Estimates for ideal, clean interfaces

[estimated r²SCAN+rVV10] tetragonal MoSi2(001)/hexagonal Zr(10-10): work of separation = 4.33 J m-2
[estimated r²SCAN+rVV10] trigonal Ti6O(0001)/γ-Ni(100): work of separation = 5.53 J m-2